Estimates, from a fitted model

For each compound: ML-estimated band gap [eV]; ML-estimated thermal conductivity [W/mK]; ML-estimated linear coefficient of thermal expansion [10⁻⁶/K]; ML-estimated volume per atom [Å³]; ML-estimated rigidity modulus [GPa]
CsZnCl$_3$ | 6.4 0.61 33 30.5 6.9
Cs$_{0.96}$K$_{0.04}$Br | 7.0 0.75 48 40.2 8.3
Al$_{1.95}$CdGa$_{0.05}$S$_4$ | 3.9 2.18 7.6 22.5 22.8
B$_{0.1}$Sb$_{0.9}$OsSe | 0.75 4.08 8 19.40 78
P2$_1$/c SbOs$_{0.75}$Ru$_{0.25}$Se | 0.61 5.4 8 19.70 87
Cs$_2$SnBr$_{3.36}$Cl$_{2.64}$ | 3.5 0.56 40 33.7 5.7
Na0.06Li0.94Pr3Cl2O4 | 5.1 1.97 17 16.80 41.8
Tl6CuSe2S10 | 1.1 0.56 18 25.4 12.4